ML estimates for known or invented materials (not calculations)

| Formula | Symmetry | System | Method | Remark | Result |
|---|---|---|---|---|---|
| InGaP$_{2}$ (001) with a TaCr$_{2}$ overlayer | - | - | ML-r2SCAN meta-GGA | - | interface energy 0.49 J/m² |
| CaB2C2 | I4/mcm | Si on B's site | ML-DD-RSH-CAM | further charges may be stable | transition level above valence band (+1/0) 0.96 eV |
| non-crystalline Y-Se-Ge (28 at.% Se and 27 at.% Ge, balance Y) | - | - | ML-r2SCAN with HSE06's shift | a learned potential made the glass; this method failed a lab check | estimated Tauc gap 2.05 eV |
| Ca$_{3}$MgZn$_{2}$F$_{12}$ | Cmc2$_{1}$ | - | ML-HSE06 hybrid DFT | - | estimated band gap 7.44 eV |